These calculated values have been blurred a little, so none is exact.

Estimated E_bind (energy cost of separating the pair) for E_F at the CBM for a defect pair of an interstitial H atom and a Ga-site vacancy (H_i–V_Ga) in gallium arsenide (remark: v_Ga–H_i can rearrange into a lower defect; v_Ga can rearrange into a lower defect) (approximate HSE06): 1.09 eV.
The short answer is that the approximate r2SCAN with HSE06 band edges hole Schottky barrier for the TaSn2–In2AsP (001) interface (remark: this method failed its lab check) is 0.8 eV.
The approximate r2SCAN data give the ΔE_m for 3D migration for migration of the N interstitial in rhombohedral lanthanum aluminate (-1 charge state) as 1.3 eV.
Evaluating the segregation energy normalized by the number of defects for a Σ9(114) grain boundary in Mo, second form, with its roomy atom taken out and its tight atom taken out with approximate LDA (VASP, on a learned potential's structure, mesh ang: 32) gives -3.1 eV.
The (+/2+) thermodynamic transition level above the valence band edge obtained with approximate HSE06 for a defect pair of an interstitial H atom and a Mg dopant on a Ti site (H_i–Mg_Ti) in anatase titanium dioxide (remark: the host may rearrange around Mg_Ti–H_i(+2); the host may rearrange around Mg_Ti–H_i(+1)) is about 0.39 eV.
The segregation energy normalized by the number of defects obtained with approximate r2SCAN (VASP, on a learned potential's structure, cutoff ev: 450, mesh ang: 32) for a Σ5(210) grain boundary in Cu, second form, with C in hole 2 and O for its roomy atom is about -0.5 eV.
Modelling migration of the Mn interstitial in gallium nitride (+2 charge state, unpaired electrons: 5) with approximate HSE06, one finds that the 2D migration barrier in the (0 0 1) plane is about 1.64 eV.
Applied to AlOCl on YOBr (remark: this method failed a lab check: barrier for holes), approximate r2SCAN+rVV10 with HSE06 band edges gives the valence band offset of YOBr with respect to AlOCl as about 0.75 eV.
Within the approximate r2SCAN (VASP, on a learned potential's structure, cutoff ev: 450, mesh ang: 32, semicore: True) approximation, the segregation energy normalized by the number of defects for a Σ13(510) W grain boundary with Si at interstitial site 3 takes the value 0.6 eV.
If you need the change in band lineup (Al0.5Ga0.5As minus GaAs) for Sb in place of As at the interface of Al0.5Ga0.5As on GaAs(001) (1.56×10¹⁴ per cm²), approximate r2SCAN gives 0.0 eV.
The table lists the approximate r2SCAN with HSE06 band edges electron Schottky barrier for the V5Si3–Si (110) interface, with Te segregation (remark: this method failed its lab check) as about 0.7 eV.
For the separation work of I4/mcm CoSn2(110) on R-3c LaAlO3(10-11) (remark: this method failed a lab check: work of separation), approximate r2SCAN+rVV10 yields 0.56 J/m^2.
The segregation energy from bulk Al0.25Ga0.75N obtained with approximate r2SCAN for Ge replacing Al or Ga at the interface of Al0.25Ga0.75N grown on GaN(0001) (2.85×10¹⁴ cm⁻²) is -0.08 eV.
Density functional theory with approximate r2SCAN (VASP, relaxed, cells: 2) puts the electron barrier height shift for the B dopant occupying Si site 4 in the film of an a-Ti0.50(Si,Ge)0.50-on-Si0.5Ge0.5 contact (coordination 3 Ti + 2 Ge + 2 Si, sample 4) at about -0.08 eV.
Next is Cl on O's site next to interstitial H in monoclinic ZrO2 (P21/c), where approximate HSE06 puts the (0/2+) thermodynamic transition level above the valence band edge at about 4.06 eV.
In approximate r2SCAN, the E(d = 3.84 Å) − E(nearest pair) for q = -3 (lowest found) associated with a defect pair of an Y dopant on a Hf site and a C dopant on an O site (Y_Hf–C_O) in monoclinic hafnium oxide (P21/c, #14) is about -0.56 eV.
Note that the approximate HSE06 E_bind (energy cost of separating the pair) for neutral defects for a defect pair of an Y-site vacancy and a Zr dopant on an Y site (V_Y–Zr_Y) in C-type yttrium oxide is about 3.1 eV.
Evaluating the metastable (−/0) thermodynamic transition level below the conduction band edge for Mg on Ga's site next to a vacancy of O in β-Ga2O3 (C2/m) with approximate HSE06 gives about 0.99 eV.
